A fitted model's guesses (not simulated directly):

an ML model of a learned potential run on amorphous Si₀.₅₅Ta₀.₂₈La₀.₁₇O₁.₅₂N₀.₃₆ finished: ρ = 4.78 g/cm³
an ML model of a learned potential run on amorphous As83Ta10Ti7 oxide finished: ρ = 4.01 g/cm³